ML-r²SCAN+rVV10 predicts that amorphous Bi$_{0.68}$Sc$_{0.26}$Hf$_{0.06}$O$_{1.53}$ (remark: a learned potential made the glass) has a density (d) of 7.62 g cm⁻³. ML-r²SCAN+rVV10 gives amorphous Sc61La30Hf9 oxide (remark: a learned potential made the glass) a density (d) of 5.32 g cm⁻³. ML-r²SCAN+rVV10 gives amorphous Sb$_{0.41}$Se$_{0.3}$Te$_{0.29}$ (remark: a learned potential made the glass) a density (d) of 5.56 g cm⁻³. ML-r²SCAN+rVV10 predicts that amorphous Pb$_{0.41}$B$_{0.36}$P$_{0.23}$O$_{1.53}$ (remark: a learned potential made the glass) has a density (d) of 5.51 g cm⁻³.